Surrogate-model predictions for materials that may not exist (not calculations):

When amorphous Zr77Mn13B10 is calculated with ML-DFT (r2SCAN) (remark: a learned potential made the glass), the formation energy per atom is 0.02 eV per atom.

We ran ML-r2SCAN+rVV10 on amorphous Hf0.53Y0.47O1.33N0.29 (remark: a learned potential made the glass) and found that its formation energy per atom is -3.41 eV per atom.

We ran ML-r2SCAN+rVV10 on amorphous C78H10N9Sc3 (density 2.751 g/cm³) (remark: a learned potential made the glass) and found that its formation energy per atom is 0.34 eV per atom.

When amorphous Si96Al4 oxide is calculated with ML-r2SCAN+rVV10 (remark: a learned potential made the glass), the formation energy per atom is -2.98 eV per atom.

When amorphous Fe58Zr42 oxide is calculated with ML-r2SCAN+rVV10 (remark: a learned potential made the glass), the formation energy per atom is -2.88 eV per atom.

When amorphous Zr52Hf26Y17Ti5 oxide is calculated with ML-r2SCAN+rVV10 (remark: a learned potential made the glass), the formation energy per atom is -3.71 eV per atom.

When amorphous Ge50N35P15 oxide is calculated with ML-r2SCAN+rVV10 (remark: a learned potential made the glass), the formation energy per atom is -1.71 eV per atom.

When amorphous Fe74Lu17Co9 is calculated with ML-DFT (r2SCAN) (remark: a learned potential made the glass), the formation energy per atom is 0.04 eV per atom.

We ran ML-r2SCAN+rVV10 on amorphous Si0.44B0.45H0.11 (density 2.847 g/cm³) (remark: a learned potential made the glass) and found that its formation energy per atom is 0.32 eV per atom.

We ran ML-r2SCAN+rVV10 on amorphous Si56C44 at 2.368 g/cm³ (remark: a learned potential made the glass) and found that its formation energy per atom is 0.32 eV per atom.

When amorphous Si0.87La0.13O0.29N1.1 is calculated with ML-r2SCAN+rVV10 (remark: a learned potential made the glass), the formation energy per atom is -1.55 eV per atom.

When amorphous B55Si45 at 2.172 g/cm³ is calculated with ML-r2SCAN+rVV10 (remark: a learned potential made the glass), the formation energy per atom is 0.33 eV per atom.

We ran ML-r2SCAN+rVV10 on amorphous La0.89Si0.11O0.88N0.45 (remark: a learned potential made the glass) and found that its formation energy per atom is -2.83 eV per atom.

When amorphous WO3-ZnO-In2O3-BaO (molar ratio 43.7:36.1:9.3:10.9) is calculated with ML-r2SCAN+rVV10 (remark: a learned potential made the glass), the formation energy per atom is -2.14 eV per atom.

When amorphous Nb2O5-BaO-TiO2 (molar ratio 28.2:50:21.8) is calculated with ML-r2SCAN+rVV10 (remark: a learned potential made the glass), the formation energy per atom is -3.17 eV per atom.

We ran ML-r2SCAN+rVV10 on amorphous HfO2-SiO2 (molar ratio 51:49) (remark: a learned potential made the glass) and found that its formation energy per atom is -3.31 eV per atom.

We ran ML-r2SCAN+rVV10 on amorphous Si46Zr25Hf19B10 oxide (remark: a learned potential made the glass) and found that its formation energy per atom is -3.21 eV per atom.

When amorphous GeO2-ZnO-Ga2O3 (molar ratio 53.8:38.7:7.5) is calculated with ML-r2SCAN+rVV10 (remark: a learned potential made the glass), the formation energy per atom is -1.73 eV per atom.

We ran ML-r2SCAN+rVV10 on amorphous Zr64Hf16Al12Si8 oxynitride with 50% N (remark: a learned potential made the glass) and found that its formation energy per atom is -2.54 eV per atom.

When amorphous Ta97Zr3 oxide is calculated with ML-r2SCAN+rVV10 (remark: a learned potential made the glass), the formation energy per atom is -3.04 eV per atom.

We ran ML-r2SCAN+rVV10 on amorphous Sb54Se38Ge8 (remark: a learned potential made the glass) and found that its formation energy per atom is -0.05 eV per atom.

When amorphous Te0.6La0.33Al0.07O1.29N0.34 is calculated with ML-r2SCAN+rVV10 (remark: a learned potential made the glass), the formation energy per atom is -1.89 eV per atom.

We ran ML-r2SCAN+rVV10 on amorphous Te80Se15Ga5 (remark: a learned potential made the glass) and found that its formation energy per atom is 0.06 eV per atom.

We ran ML-r2SCAN+rVV10 on amorphous Sb68Pb32 oxide (remark: a learned potential made the glass) and found that its formation energy per atom is -1.41 eV per atom.

When amorphous ZrO2-SiO2-TeO2 (molar ratio 49:43:8) is calculated with ML-r2SCAN+rVV10 (remark: a learned potential made the glass), the formation energy per atom is -3.13 eV per atom.

When amorphous Si0.73B0.19Ge0.08O1.07N0.55 is calculated with ML-r2SCAN+rVV10 (remark: a learned potential made the glass), the formation energy per atom is -2.08 eV per atom.

When amorphous Au84Mo9Cu7 is calculated with ML-DFT (r2SCAN) (remark: a learned potential made the glass), the formation energy per atom is 0.06 eV per atom.

We ran ML-r2SCAN+rVV10 on amorphous W73Zr27 oxide (remark: a learned potential made the glass) and found that its formation energy per atom is -2.55 eV per atom.

We ran ML-r2SCAN+rVV10 on amorphous In2O3-SnO2-GeO2 (molar ratio 43.9:34.5:21.6) (remark: a learned potential made the glass) and found that its formation energy per atom is -1.77 eV per atom.

We ran ML-r2SCAN+rVV10 on amorphous S40Ge34Ga26 (remark: a learned potential made the glass) and found that its formation energy per atom is -0.32 eV per atom.

When amorphous As25Ge7Te44Se24 is calculated with ML-r2SCAN+rVV10 (remark: a learned potential made the glass), the formation energy per atom is 0.03 eV per atom.

We ran ML-r2SCAN+rVV10 on amorphous SiO2-In2O3-SnO2 (molar ratio 70.8:12.4:16.9) (remark: a learned potential made the glass) and found that its formation energy per atom is -2.49 eV per atom.